Estimates for ideal, clean interfaces

With ML-predicted r²SCAN+rVV10, we obtain for Pm3̄m RuAl(111) on P6/mmm ScB₂(0001) a W_sep of 5.43 J/m^2. With ML-predicted r²SCAN+rVV10, we obtain for Fd-3m ZrMo2(100) on P-43m Cu3VS4(100) (remark: this method failed a lab check: work of separation) a W_sep of 2.73 J/m^2. With ML-predicted r²SCAN+rVV10, we obtain for Cmcm YSi(111) on Pnma BeAl2O4(100) (remark: this method failed a lab check: work of separation) a W_sep of 1.74 J/m^2. With ML-predicted r²SCAN+rVV10, we obtain for P4₂/mnm GeO₂(100) on P6₃/mmc WS₂(0001) a W_sep of 0.32 J/m^2. Calculations on Pm3̄m ScPt(110) on Fd3̄m ZrW₂(110) with ML-predicted r²SCAN+rVV10 yield a W_sep of 3.59 J/m^2. Calculations on Cc Cu2GeS3(010) on I-43d Sc4C3(110) with ML-predicted r²SCAN+rVV10 yield a W_sep of 2.78 J/m^2. With ML-predicted r²SCAN+rVV10, we obtain for P6̄m2 LiPd(101̄0) on Pm3̄m NbO(100) a W_sep of 3.45 J/m^2. With ML-predicted r²SCAN+rVV10, we obtain for Pm3̄n Nb₃Pt(110) on R3̄c AlF₃(011̄2) (remark: this method failed a lab check: work of separation) a W_sep of 0.97 J/m^2. Calculations on Pnma Cr₃C₂(001) on Cmcm AgCuS(110) with ML-predicted r²SCAN+rVV10 (remark: this method failed a lab check: work of separation) yield a W_sep of 2.29 J/m^2. Calculations on F-43m CdS(110) on I41/a BaMoO4(001) with ML-predicted r²SCAN+rVV10 yield a W_sep of 0.55 J/m^2. Calculations on Pm3̄m PrCd(100) on Pm3̄m PrMg(100) with ML-predicted r²SCAN+rVV10 yield a W_sep of 2.43 J/m^2. With ML-predicted r²SCAN+rVV10, we obtain for Fm3̄m Ag(111) on Pnma LaGaO₃(110) (remark: this method failed a lab check: work of separation) a W_sep of 0.6 J/m^2. With ML-predicted r²SCAN+rVV10, we obtain for Fm3̄m Co₂FeAl(100) on Imm2 Cu₂GeTe₃(010) a W_sep of 2.19 J/m^2. Calculations on the B-ended AlB₂(0001)–Ba(110) interface with ML-predicted r²SCAN+rVV10 (remark: this method has passed no lab check, and failed one on pairs that react) yield a W_sep of 2.51 J/m^2. With ML-predicted r²SCAN+rVV10, we obtain for Fd3̄m ZrW₂(100) on I4₁/a CaWO₄(001) (remark: this method failed a lab check: work of separation) a W_sep of 2 J/m^2. With ML-predicted r²SCAN+rVV10, we obtain for P6̄m2 TaN(112̄0) on I4̄2d CuBSe₂(101) (remark: this method failed a lab check: work of separation) a W_sep of 2.14 J/m^2. Calculations on C2/m Ni₃Sn₄(100) on Pnma Ni₃B(001) with ML-predicted r²SCAN+rVV10 yield a W_sep of 4.07 J/m^2. With ML-predicted r²SCAN+rVV10, we obtain for the NbB(010)–Pd(001) interface (remark: this method has passed no lab check, and failed one on pairs that react) a W_sep of 4.85 J/m^2. Calculations on Pm-3m PrCd(100) on P-3m1 MgO2H2(0001) with ML-predicted r²SCAN+rVV10 (remark: this method failed a lab check: work of separation) yield a W_sep of 0.57 J/m^2. Calculations on P4/mbm Hf₃Si₂(110) on Fm3̄m HfO₂(110) with ML-predicted r²SCAN+rVV10 (remark: this method failed a lab check: work of separation) yield a W_sep of 2.56 J/m^2. Calculations on F4̄3m BAs(110) on Imma BaPbO₃(121) with ML-predicted r²SCAN+rVV10 yield a W_sep of 2.95 J/m^2. Calculations on P63/mmc LaSeF(10-10) on I4/mmm Ba2ZrO4(001) with ML-predicted r²SCAN+rVV10 yield a W_sep of 0.85 J/m^2. Calculations on P4mm PbTiO₃(210) on F4̄3m CuI(110) with ML-predicted r²SCAN+rVV10 yield a W_sep of 0.53 J/m^2. Calculations on P4₂/mnm MoO₂(001) on I4/mmm Ba₂HfS₄(001) with ML-predicted r²SCAN+rVV10 (remark: this method failed a lab check: work of separation) yield a W_sep of 1.33 J/m^2.